Estimates for ideal, clean interfaces

We ran ML-predicted r²SCAN+rVV10 on I4/mcm CuAl2(211) on P21/c MoO2(100) and found that its work of separation is 1.81 J/m².

When the Mo3Ge(110)/Pt2Si(112) interface is calculated with ML-predicted r²SCAN+rVV10, the work of separation is 4.23 J/m².